Within ML-DFT (r2SCAN), monoclinic BeZn2Se3 (space group #9) is found to have a conduction-band effective mass of 0.18 m_e. Within ML-DFT (r2SCAN), Ba12Br5F19 (space group P-62m) is found to have a conduction-band effective mass of 0.6 m_e. orthorhombic Np3Se5 (space group #62) was studied in ML-DFT (r2SCAN), where its conduction-band effective mass equals 5 m_e. tetragonal Li4Mn3Ag2Br12 (space group #121) was studied in ML-r²SCAN+U+rVV10, where its conduction-band effective mass equals 0.4 m_e. orthorhombic NaYbSiO4 (space group #62) was studied in ML-DFT (r2SCAN), where its conduction-band effective mass equals 36 m_e. Within ML-r²SCAN+rVV10, tetragonal Cs17Au2I6Br9Cl (space group #75) is found to have a conduction-band effective mass of 5 m_e. trigonal Ac2CBr2 (space group #164) was studied in ML-r²SCAN+rVV10, where its conduction-band effective mass equals 0.5 m_e. Within ML-r²SCAN+rVV10, monoclinic C4H10Br2Se2Zn (space group #8) is found to have a conduction-band effective mass of 1.3 m_e. C10H8N6Se2Ba (space group Cmce) was studied in ML-r²SCAN+rVV10, where its conduction-band effective mass equals 3 m_e. Within ML-r²SCAN+rVV10, tetragonal AgZn2AlS4 (space group #121) is found to have a conduction-band effective mass of 0.23 m_e. tetragonal ordered Ba0.25Sr0.75MoO3 (space group #129) was studied in ML-r²SCAN+U, where its conduction-band effective mass equals 1.2 m_e. Within ML-DFT (r2SCAN), Ba3Cu3Sc4O12 (space group I4/mcm) is found to have a conduction-band effective mass of 5 m_e. triclinic Be6C2O3 (space group #2) was studied in ML-DFT (r2SCAN), where its conduction-band effective mass equals 0.6 m_e. tetragonal Rb4WO5 (space group #87) was studied in ML-DFT (r2SCAN), where its conduction-band effective mass equals 1.7 m_e. orthorhombic BaAg2TiO4 (space group #23) was studied in ML-DFT (r2SCAN), where its conduction-band effective mass equals 0.7 m_e. Within ML-r²SCAN+rVV10, Ge24H20O4 (space group I-42m) is found to have a conduction-band effective mass of 0.5 m_e. Within ML-r²SCAN+rVV10, orthorhombic Cs2LiCuCl4 (space group #70) is found to have a conduction-band effective mass of 0.4 m_e. YbRe3O12 (space group P63/m) was studied in ML-DFT (r2SCAN), where its conduction-band effective mass equals 48 m_e. trigonal Mg5ZnSe6 (space group #157) was studied in ML-r²SCAN, without spin-orbit coupling, over all directions, where its conduction-band effective mass equals 0.22 m_e. tetragonal TlBa2Ta3O10 (space group #123) was studied in ML-r²SCAN+rVV10, where its conduction-band effective mass equals 0.5 m_e. monoclinic PbCeF6 (space group #13) was studied in ML-DFT (r2SCAN), where its conduction-band effective mass equals 48 m_e. KIn(HPO3)2 (space group P-3m1) was studied in ML-r²SCAN+U, where its conduction-band effective mass equals 0.6 m_e. Within ML-HSE06 with spin-orbit coupling where it matters, over all directions, trigonal SrSi4O9 (space group #150) (carriers: electrons) is found to have a conduction-band effective mass of 0.5 m_e. Cs2Rb2Ca3Cd3Br16 (space group I4/mmm) was studied in ML-r²SCAN+rVV10, where its conduction-band effective mass equals 0.4 m_e. monoclinic CsRbSnSeS2 (space group #12) was studied in ML-r²SCAN+rVV10, where its conduction-band effective mass equals 0.6 m_e. K3Sr2OsO6 (space group C2/m) was studied in ML-DFT (r2SCAN), where its conduction-band effective mass equals 9 m_e. tetragonal BaGa2Si2O8 (space group #82) was studied in ML-DFT (r2SCAN), where its conduction-band effective mass equals 0.5 m_e. RbNa3InAsH12 (space group Pnma) was studied in ML-r²SCAN+rVV10, where its conduction-band effective mass equals 0.6 m_e. Within ML-r²SCAN+U+rVV10, monoclinic HfV3Te2Cl15 (space group #15) is found to have a conduction-band effective mass of 10 m_e. Within ML-r²SCAN+rVV10, monoclinic Cs3K2Pb2I3Cl6 (space group #10) is found to have a conduction-band effective mass of 0.6 m_e. Within ML-DFT (r2SCAN), triclinic LiTa4AgH2PbO13 (space group #2) is found to have a conduction-band effective mass of 1.8 m_e. C13H11InNbGa6 (space group P-1) was studied in ML-r²SCAN+rVV10, where its conduction-band effective mass equals 2.8 m_e.